Surrogate-model predictions

| crystal | functional | work of separation [J/m2] |
|---|---|---|
| tetragonal Sn (101) covered by cubic ZrN (100) | surrogate r2SCAN+rVV10 | 1.4 |
| orthorhombic Ag3Sn (001) covered by orthorhombic Zr3AlN (001) | surrogate r2SCAN+rVV10 | 2.3 |
| cubic HfB12 (110) covered by cubic Ir (111) | surrogate r2SCAN+rVV10 | 6.2 |
| rhombohedral As (0001) covered by CsCl-type SmRh (110) | surrogate r2SCAN+rVV10 | 1.7 |